Predictions of a model fitted to DFT for possibly hypothetical materials (not simulated directly).

At the ML model of a learned potential level, amorphous Te22.5Al11.2Sr5O50.2N11 shows a ρ_mass of 4.35 g cm⁻³.
At the ML model of a learned potential level, amorphous Y23Si11.5Ti2.6O62.8 shows a ρ_mass of 4.31 g cm⁻³.
According to an ML model of a learned potential, amorphous arsenic-antimony-selenium (28 at.% As, 14 at.% Sb and 58 at.% Se) has a ρ_mass of 4.56 g cm⁻³.
At the ML model of a learned potential level, amorphous Si29.9Mg7O55.5N7.6 shows a ρ_mass of 2.44 g cm⁻³.
According to an ML model of a learned potential, amorphous As32S60Te8 has a ρ_mass of 3.18 g cm⁻³.
According to an ML model of a learned potential, amorphous Ti17.7Ta9.2Y5.9O67.2 has a ρ_mass of 5.44 g cm⁻³.
According to an ML model of a learned potential, amorphous gallium-germanium-sulfur (9 at.% Ga, 40 at.% Ge and 51 at.% S) has a ρ_mass of 3.58 g cm⁻³.
At the ML model of a learned potential level, amorphous arsenic-antimony-tellurium-sulfur (49 at.% As, 15 at.% Sb, 21 at.% Te and 15 at.% S) shows a ρ_mass of 4.90 g cm⁻³.
According to an ML model of a learned potential, amorphous Si19.6Sr16.1Sc3.5O60.7 has a ρ_mass of 3.45 g cm⁻³.
According to an ML model of a learned potential, amorphous Si56Al44 oxynitride with 27% N has a ρ_mass of 2.71 g cm⁻³.
According to an ML model of a learned potential, amorphous Ge12As17S71 has a ρ_mass of 2.54 g cm⁻³.
According to an ML model of a learned potential, amorphous Ge42As13Si11Se30S4 has a ρ_mass of 4.32 g cm⁻³.
At the ML model of a learned potential level, amorphous Al45Si33La22 oxide shows a ρ_mass of 3.56 g cm⁻³.
At the ML model of a learned potential level, amorphous Sb25S75 shows a ρ_mass of 3.38 g cm⁻³.
According to an ML model of a learned potential, amorphous Si23.6Al11.6O64.7 has a ρ_mass of 2.33 g cm⁻³.
According to an ML model of a learned potential, amorphous As50Te21Si29 has a ρ_mass of 4.26 g cm⁻³.